formula  symmetry  case  theory  remark  result
Ti7In6SiNi4B13  Pmmm  -  ML-r²SCAN  -  B_0 149 GPa
CsSn2BiO5 (cesium tin bismuth oxide)  Immm  (0 1 1) slab  ML-r²SCAN  -  surface formation energy 0.26 J/m^2
glassy Sn0.69Ga0.15In0.1Zn0.06Ox  -  -  ML-r2SCAN+rVV10  a learned potential made the glass  formation energy per atom -1.77 eV atom⁻¹
InSi3Te3AsS2  R-3m  neutral vacant silicon site, silicon-rich environment  ML-r2SCAN+rVV10  -  formation energy E_f 1.62 eV
Mg8Ag2Al  Imm2  -  ML-r²SCAN  -  modulus of elasticity in shear 24.1 GPa
ThN (111) contact on TiS2 (0001)  -  -  ML-r2SCAN+rVV10 with HSE06 band edges  this method failed a lab check  electron Schottky barrier 0.18 eV
Mg7NiTi16O32 (magnesium nickel titanium oxide)  I-42m  -  ML-r2SCAN+U  -  modulus of elasticity in shear 63 GPa
CsSbTe2  C2/m  neutral Sb vacancy, Sb-rich  ML-r2SCAN+rVV10  -  formation energy E_f 1.56 eV
HfAl2MoN5 (hafnium aluminum molybdenum nitride)  P-1  -  ML-r²SCAN  -  static ε_r 27.5
Cr4SiS8  F-43m  -  ML-r²SCAN  without LO-TO splitting  highest phonon wavenumber at q = 0 (without LO–TO splitting) 448 cm^-1
Zr-V-Fe compound ZrVFe  P4/nmm  -  ML-r²SCAN  -  plasma frequency ω_p 3.75 eV
RbBaZrNbO6  F-43m  native oxygen interstitial  ML-r²SCAN  further charges may be stable  trap level E_t − E_v (0/+1) 0.89 eV
Ca4La3Al9Zn3Au3  P-1  -  ML-r²SCAN  -  B_0 65 GPa
glassy Ga–Si–Te–Se (11 at.% Ga, 35 at.% Si, 10 at.% Te and 44 at.% Se)  -  -  ML-r2SCAN+D3  a learned potential made the glass  formation energy per atom -0.29 eV atom⁻¹
Y-Rh-In compound Y4RhIn12  Im-3m  (2 1 1) slab  ML-RPBE  -  E_ads(H) from RPBE -0.30 eV
calcium titanium oxide (CaTiO3)  P21/m  (0 0 1) slab, from the bulk band edges  ML-r²SCAN  -  IP 6.61 eV
Lu2PtB3C3Ca  R3  (10-17) surface  ML-r²SCAN  -  surface formation energy 1.58 J/m^2
Ba2Ge3HfS10  P21  carriers: electrons  ML-HSE06 with spin-orbit coupling where it matters, over all directions  -  effective mass of electrons 1.21 m₀
LaAuS2  Pbcm  (100) surface  ML-r2SCAN+rVV10  -  IP 5.65 eV
Ni3Sn4 (100) contact on La2O2Te (103)  -  -  ML-r2SCAN+rVV10 with HSE06 band edges  this method failed a lab check  electron Schottky barrier 1.40 eV
C24H26N4  P-1  -  ML-r2SCAN+rVV10  -  effective mass of electrons 4.9 m₀
BiOCl monolayer/ZrC (100) interface  -  -  ML-r2SCAN+rVV10  -  work of adhesion W_adh for rigid separation 0.39 J/m^2
Co3SnGe2 (cobalt tin germanide)  P6/mmm  (30-31) slab  ML-DFT-LDA  -  WF 4.83 eV
AgMg (110)/MoSi2 (101)  -  -  ML-r2SCAN+rVV10  this method failed a lab check  ideal work of separation (W_sep) 2.34 J/m^2